Estimates from a network trained on simulations for known or invented materials (not calculations)

ML-r2SCAN meta-GGA gives Pt and Si on each other's sites in Pt2Si3 in P-4m2 (charge: 0) a total energy change on exchanging the positions of two nearby atoms of 1.5 eV.

ML-r2SCAN meta-GGA gives Nb and Mn on each other's sites in MnNb15 in Cmmm (charge: 0) a total energy change on exchanging the positions of two nearby atoms of -0.1 eV.

ML-r²SCAN+rVV10 gives a pair of Bi_Ba and Ba_Bi antisite defects in BaBi2TeO3 in Pc (charge: 0) a total energy change on exchanging the positions of two nearby atoms of 0.6 eV.

ML-r2SCAN meta-GGA predicts that a pair of Ni_Pd and Pd_Ni antisite defects in NiPd2Ga8 in C2/m (charge: 0) has a total energy change on exchanging the positions of two nearby atoms of 0.0 eV.

ML-r2SCAN meta-GGA predicts that Gd and Se on each other's sites in Gd2OSe2 in Pnma (charge: 0) has a total energy change on exchanging the positions of two nearby atoms of 8.6 eV.

ML-r2SCAN meta-GGA gives a pair of Rh_In and In_Rh antisite defects in TiRhPdIn in F-43m (charge: 0) a total energy change on exchanging the positions of two nearby atoms of 1.1 eV.

ML-r2SCAN meta-GGA predicts that a pair of La_F and F_La antisite defects in tysonite LaF3 in P-3c1 (charge: 0) has a total energy change on exchanging the positions of two nearby atoms of 7.6 eV.

ML-r²SCAN+U gives the Sm–Fe antisite pair in tetragonal Fe2SmBaO5 in P4/mmm (charge: 0) a total energy change on exchanging the positions of two nearby atoms of 2.8 eV.

ML-r2SCAN meta-GGA predicts that Ca and Sn on each other's sites in CaSn(SmO3)2 in R-3 (charge: 0) has a total energy change on exchanging the positions of two nearby atoms of 1.7 eV.

ML-r2SCAN meta-GGA predicts that a pair of Pd_Mg and Mg_Pd antisite defects in MgPd3B in Pm-3m (charge: 0) has a total energy change on exchanging the positions of two nearby atoms of 1.6 eV.

ML-r2SCAN meta-GGA predicts that Si and B on each other's sites in GdSiBO5 in Fddd (charge: 0) has a total energy change on exchanging the positions of two nearby atoms of 1.4 eV.

ML-r2SCAN meta-GGA predicts that a pair of Fe_Cu and Cu_Fe antisite defects in ZnGaFe5Cu5O12 in P-1 (charge: 0) has a total energy change on exchanging the positions of two nearby atoms of 1.2 eV.

ML-r2SCAN meta-GGA gives a pair of Pr_Si and Si_Pr antisite defects in Pr5Si3 in P63/mcm (charge: 0) a total energy change on exchanging the positions of two nearby atoms of 3.7 eV.

ML-r2SCAN meta-GGA predicts that a pair of Ag_Sn and Sn_Ag antisite defects in LaAgSn in P63mc (charge: 0) has a total energy change on exchanging the positions of two nearby atoms of 1.5 eV.

ML-r2SCAN meta-GGA predicts that Sc and Ge on each other's sites in Sc2AlGe2 in P4/mbm (charge: 0) has a total energy change on exchanging the positions of two nearby atoms of 3.5 eV.

ML-r2SCAN meta-GGA predicts that a pair of Te_In and In_Te antisite defects in ZnInAl4As5Te in Pmn21 (charge: 0) has a total energy change on exchanging the positions of two nearby atoms of 3.2 eV.

ML-r²SCAN+rVV10 predicts that a pair of As_Sb and Sb_As antisite defects in Al4Sb3As in P-43m (charge: 0) has a total energy change on exchanging the positions of two nearby atoms of -0.2 eV.

ML-r2SCAN meta-GGA gives a pair of Cu_Ni and Ni_Cu antisite defects in MnGa3Cu24Ni8Pd8 in C2/m (charge: 0) a total energy change on exchanging the positions of two nearby atoms of -0.2 eV.

ML-r2SCAN meta-GGA predicts that a pair of Al_B and B_Al antisite defects in Cu2BAlO4 in P-3m1 (charge: 0) has a total energy change on exchanging the positions of two nearby atoms of 1.0 eV.

ML-r2SCAN meta-GGA predicts that a pair of Al_Be and Be_Al antisite defects in BeAl2B2 in Cmmm (charge: 0) has a total energy change on exchanging the positions of two nearby atoms of 0.7 eV.

ML-r2SCAN meta-GGA predicts that a pair of Ag_Nb and Nb_Ag antisite defects in Ag2NbF6 in P-31m (charge: 0) has a total energy change on exchanging the positions of two nearby atoms of 2.6 eV.

ML-r2SCAN meta-GGA predicts that N and O on each other's sites in Sr(NO3)2 in Pa-3 (charge: 0) has a total energy change on exchanging the positions of two nearby atoms of 6.3 eV.

ML-r2SCAN meta-GGA predicts that a pair of Sc_Zr and Zr_Sc antisite defects in ScZrFe4 in F-43m (charge: 0) has a total energy change on exchanging the positions of two nearby atoms of 0.0 eV.

ML-r2SCAN meta-GGA gives Al and Pd on each other's sites in Pd2Al3 in P-3m1 (charge: 0) a total energy change on exchanging the positions of two nearby atoms of 2.1 eV.

ML-r²SCAN+rVV10 predicts that a pair of Bi_In and In_Bi antisite defects in In2BiP3 in Pm (charge: 0) has a total energy change on exchanging the positions of two nearby atoms of 0.8 eV.

ML-r2SCAN meta-GGA gives a pair of Na_Y and Y_Na antisite defects in NaYO3 in Pnma (charge: 0) a total energy change on exchanging the positions of two nearby atoms of 1.2 eV.

ML-r2SCAN meta-GGA predicts that the Ca–V exchange defect in CaV2O6 in C2/m (charge: 0) has a total energy change on exchanging the positions of two nearby atoms of 3.9 eV.

ML-r2SCAN meta-GGA predicts that W and Bi on each other's sites in Bi6WO12 in R-3 (charge: 0) has a total energy change on exchanging the positions of two nearby atoms of 2.5 eV.

ML-r2SCAN meta-GGA gives a pair of As_Fe and Fe_As antisite defects in ZnFe2As2 in P4/mmm (charge: 0) a total energy change on exchanging the positions of two nearby atoms of 2.6 eV.

ML-r²SCAN+rVV10 predicts that a pair of P_S and S_P antisite defects in SmBeTl2P3S10 in R-3 (charge: 0) has a total energy change on exchanging the positions of two nearby atoms of 3.5 eV.

ML-r²SCAN+U gives a pair of Ti_Zr and Zr_Ti antisite defects in ZrTiO3 in Pnma (charge: 0) a total energy change on exchanging the positions of two nearby atoms of 0.8 eV.

ML-r2SCAN meta-GGA gives a pair of Ni_Ge and Ge_Ni antisite defects in NiGe2 in Fm-3m (charge: 0) a total energy change on exchanging the positions of two nearby atoms of 1.7 eV.